{"compound": "KP7", "space_group": "Pbcm, orthorhombic", "method": "ML-HSE06", "electronic contribution to the dielectric constant": 6.08}
{"compound": "Lu2NCl3", "space_group": "C2", "method": "ML-HSE06", "electronic contribution to the dielectric constant": 3.70}